Compound & Space group & Method & Effective mass of electrons [m_e] \\
\hline
K2RuF5 & P4/mmm & ML-DFT-r2SCAN & 19.7 \\